nickel (001) in contact with lithium tantalate (11−20) | ML-r²SCAN+rVV10 with HSE06 band edges | n-type Schottky barrier height: 1.52 eV
ruthenium aluminide (110) in contact with Sn-terminated strontium stannate (010) | ML-r²SCAN+rVV10 with HSE06 band edges | n-type Schottky barrier height: 0.66 eV
titanium nitride (001) in contact with yttrium phosphate (100) | ML-r²SCAN+rVV10 with HSE06 band edges | n-type Schottky barrier height: 2.50 eV
lead (001) in contact with zinc metatitanate (10−14) | ML-r²SCAN+rVV10 with HSE06 band edges | n-type Schottky barrier height: 0.94 eV
tin (100) in contact with calcium molybdate (112) | ML-r²SCAN+rVV10 with HSE06 band edges | n-type Schottky barrier height: 0.67 eV
iridium (111) in contact with magnesium gallate (001) | ML-r²SCAN+rVV10 with HSE06 band edges | n-type Schottky barrier height: 2.08 eV
bismuth (0001) in contact with sodium chloride (001) | ML-r²SCAN+rVV10 with HSE06 band edges | n-type Schottky barrier height: 3.16 eV
lead (111) in contact with lanthanum scandate (001) | ML-r²SCAN+rVV10 with HSE06 band edges | n-type Schottky barrier height: 2.47 eV
Os(0001) on BaO(001) (rock salt structure) | ML-r²SCAN+rVV10 with HSE06 band edges | n-type Schottky barrier height: 1.96 eV
ruthenium aluminide (110) in contact with magnesium carbonate (10−14) | ML-r²SCAN+rVV10 with HSE06 band edges | n-type Schottky barrier height: 2.66 eV
Ag(001) on Bi2O3(010) (bismite structure) | ML-r²SCAN+rVV10 with HSE06 band edges | n-type Schottky barrier height: 1.19 eV
Sn(100) on Y2O3(110) (bixbyite structure) | ML-r²SCAN+rVV10 with HSE06 band edges | n-type Schottky barrier height: 2.09 eV
Al3Sc(111) on NaTaO3(120) (orthorhombic perovskite structure) | ML-r²SCAN+rVV10 with HSE06 band edges | n-type Schottky barrier height: -0.12 eV
copper (001) in contact with Si-terminated lanthanum oxyorthosilicate (010) | ML-r²SCAN+rVV10 with HSE06 band edges | n-type Schottky barrier height: 2.15 eV
Al(111) on Sc2Si2O7(111) (thortveitite structure) | ML-r²SCAN+rVV10 with HSE06 band edges | n-type Schottky barrier height: 1.59 eV
potassium (110) in contact with gallium nitride (11−20) | ML-r²SCAN+rVV10 with HSE06 band edges | n-type Schottky barrier height: 0.61 eV
Ti(0001) on Sn-ended CaSnO3(010) (orthorhombic perovskite structure) | ML-r²SCAN+rVV10 with HSE06 band edges | n-type Schottky barrier height: 0.56 eV
Bi(0001) on YF3(001) (β-YF3 structure) | ML-r²SCAN+rVV10 with HSE06 band edges | n-type Schottky barrier height: 4.44 eV
Cu$_3$Au (111) in contact with Al-terminated lithium aluminate (101) | ML-r²SCAN+rVV10 with HSE06 band edges | n-type Schottky barrier height: 3.36 eV
rhodium (001) in contact with zirconium silicate (101) | ML-r²SCAN+rVV10 with HSE06 band edges | n-type Schottky barrier height: 3.21 eV
zinc (0001) in contact with strontium oxide (001) | ML-r²SCAN+rVV10 with HSE06 band edges | n-type Schottky barrier height: 2.18 eV
CuPd (110) in contact with Sr-terminated strontium hafnate (101) | ML-r²SCAN+rVV10 with HSE06 band edges | n-type Schottky barrier height: 3.06 eV
ruthenium (0001) in contact with corundum-type gallium oxide (0001) | ML-r²SCAN+rVV10 with HSE06 band edges | n-type Schottky barrier height: 1.79 eV
rhenium (0001) in contact with niobium pentoxide (111) | ML-r²SCAN+rVV10 with HSE06 band edges | n-type Schottky barrier height: 0.57 eV